{"compound": "Na₂RuO₄", "space_group": "Pnma, no. 62", "method": "ML-r2SCAN", "electron effective mass [mₑ]": 15.5}
{"compound": "C10H16Cl5Cu3N4Mg2", "space_group": "C2/c", "method": "ML-r2SCAN+rVV10", "electron effective mass [mₑ]": 4.6}
{"compound": "Cs₂ZnSnSe₄", "space_group": "Pbcm, no. 57", "method": "ML-r2SCAN+rVV10", "electron effective mass [mₑ]": 0.44}
{"compound": "Ba₅BeTa₂₄O₆₆", "space_group": "C2, no. 5", "method": "ML-r2SCAN", "electron effective mass [mₑ]": 1.51}
{"compound": "MgSc₂S₄", "space_group": "Imma, no. 74", "method": "ML-r2SCAN", "electron effective mass [mₑ]": 0.57}
{"compound": "CH₃N₂OCs", "space_group": "Pbca, no. 61", "method": "ML-r2SCAN+rVV10", "electron effective mass [mₑ]": 0.68}
{"compound": "Gd₆Ti₃WO₁₈", "space_group": "P1, no. 1", "method": "ML-r2SCAN", "electron effective mass [mₑ]": 8.9}
{"compound": "K2ThSe3", "space_group": "Cc", "method": "ML-r2SCAN+rVV10", "electron effective mass [mₑ]": 1.42}
{"compound": "CuV₂(PN₄)₃", "space_group": "P-1, no. 2", "method": "ML-r2SCAN+U", "electron effective mass [mₑ]": 4.3}
{"compound": "Cr3ZnF6", "space_group": "Ibam", "method": "ML-r2SCAN", "electron effective mass [mₑ]": 1.04}
{"compound": "RuTcO₄", "space_group": "P4₂/nmc, no. 137", "method": "ML-r2SCAN+rVV10, without spin-orbit coupling, over all directions", "electron effective mass [mₑ]": 1.25}
{"compound": "H₁₀C₅SeNO₂", "space_group": "Pc, no. 7", "method": "ML-r2SCAN", "electron effective mass [mₑ]": 5.2}
{"compound": "Y(SH)S", "space_group": "Pc, no. 7", "method": "ML-r2SCAN+rVV10", "electron effective mass [mₑ]": 0.88}
{"compound": "Cs₂PbPuO₄", "space_group": "P2/m, no. 10", "method": "ML-r2SCAN+rVV10", "electron effective mass [mₑ]": 8.0}
{"compound": "As₁₀P₅H₁₅Ru₃Cl₆", "space_group": "P1, no. 1", "method": "ML-r2SCAN+rVV10", "electron effective mass [mₑ]": 1.55}
{"compound": "GdLiGe2O6", "space_group": "C2/c", "method": "ML-r2SCAN", "electron effective mass [mₑ]": 0.48}
{"compound": "ZnCu8Mo2O11", "space_group": "Fddd", "method": "ML-r2SCAN", "electron effective mass [mₑ]": 1.84}
{"compound": "BaCa₂AsO₆", "space_group": "P1, no. 1", "method": "ML-r2SCAN", "electron effective mass [mₑ]": 11.5}
{"compound": "ZnSiBr₆", "space_group": "Fm-3m, no. 225", "method": "ML-HSE06 with spin-orbit coupling where it matters, over all directions", "electron effective mass [mₑ]": 0.29}
{"compound": "Sr₂LaIrO₆", "space_group": "C2/m, no. 12", "method": "ML-r2SCAN", "electron effective mass [mₑ]": 2.8}
{"compound": "LaVN₆", "space_group": "Fm-3m, no. 225", "method": "ML-r2SCAN+U", "electron effective mass [mₑ]": 1.12}
{"compound": "K3SbO2S2", "space_group": "P31", "method": "ML-r2SCAN", "electron effective mass [mₑ]": 0.51}
{"compound": "Sn₃Mo₂WF₁₈", "space_group": "Cm, no. 8", "method": "ML-r2SCAN+U", "electron effective mass [mₑ]": 18.2}
{"compound": "Cs₂RbK₃F₆", "space_group": "C2/m, no. 12", "method": "ML-r2SCAN", "electron effective mass [mₑ]": 0.49}